Neural-network predictions for possibly hypothetical materials (not simulated directly):

compound	space group	system	theory	remark	result
amorphous Ge₄₀S₄₀Sb₂₀	-	-	ML-r2SCAN+rVV10	a learned potential made the glass	formation energy -0.1 eV/atom
Sm3NbO7	C2221	at 300 K	ML-DFT-r2SCAN	-	isotopically pure lattice thermal conductivity 2.5 W/(m K)
Pb(001) on CaTiO3(100) (orthorhombic perovskite structure)	-	-	ML-r2SCAN+rVV10 with HSE06 band edges	-	electron barrier 0.2 eV
Ba6Y3TcMo2Se13	P-4	-	ML-DFT-r2SCAN	-	energy of formation -1.8 eV/atom